Every entry in this file is a machine-learned estimate of what the listed functional would return, not a calculated or measured result. Some random noise has been added.

Density functional theory with surrogate HSE06 puts the defect-defect binding energy for a pair of adjacent defects in SiGe (F-43m) comprising one Se atom in place of a host Ge atom and the Re-on-Si substitution (remark: all defects neutral) at 2.34 eV.
According to surrogate HSE06, the binding energy (neutral pair relative to its separate neutral parts, positive if bound) for substitutional Mg on the Si site with the Y_Ge substitutional defect as its nearest neighbour in SiGe (F-43m) equals 2.6 eV.
Here the incremental binding energy (separate cluster and interstitial minus the combined complex, all neutral) for a complex of one vacancy and two Al on adjoining lattice sites in silicon with an extra Co atom between lattice sites attached is given by surrogate HSE06 as about 2.3 eV.
We report the surrogate HSE06 defect-pair binding energy for a substitutional W atom and interstitial Sc side by side in Si (Fd-3m) (remark: all defects neutral) as 2.2 eV.
What does surrogate HSE06 give for the attachment energy (one extra neutral interstitial joining a neutral cluster, positive if bound) of Co at an interstitial site held at a complex of one vacancy and two As on adjoining lattice sites in Si (Fd-3m)? 3.2 eV.
As for Ga substituting for Ge and W substituting for Si in adjacent positions in the SiGe, ordered as zinc blende (the real alloy is random) lattice (remark: all defects neutral), the binding energy with surrogate HSE06 comes out at -0.05 eV.
The value we adopt for the surrogate HSE06 pairwise binding energy of a pair of adjacent defects in silicon comprising interstitial F and a single Te atom replacing Si (remark: all defects neutral) is 1.4 eV.
When interstitial S next to an interstitial W atom in silicon is treated with surrogate HSE06, the neutral complex binding energy is 0.9 eV.
Estimated incremental binding energy (separate cluster and interstitial minus the combined complex, all neutral) for a dopant-vacancy complex of composition PV in Ge (Fd-3m) after capturing Nb at an interstitial site (surrogate HSE06): 3.3 eV.
For reference, the surrogate HSE06 pair binding strength (energy by which the neutral pair lies below its separate neutral constituents) for Co at a site normally held by Ge next to interstitial Ta in Ge is 2.20 eV.
Here the pairwise binding energy for a defect pair in SiGe, ordered as zinc blende (the real alloy is random) with interstitial Pd next to the Zr_Si substitutional defect (remark: all defects neutral) is given by surrogate HSE06 as about 1.1 eV.
The entry for a defect pair in SiGe (F-43m) with the Ag interstitial next to a single C atom replacing Si (remark: all defects neutral) records the surrogate HSE06 defect-defect binding energy as 0.1 eV.
Applied to a vacancy with four In on neighbouring lattice sites in germanium with interstitial vanadium attached, surrogate HSE06 gives the neutral-interstitial binding energy as 1.76 eV.
Density functional theory with surrogate HSE06 puts the total vacancy-dopant binding energy for the vacancy-centred As2SnV cluster in silicon (remark: all defects neutral) at about 4.49 eV.
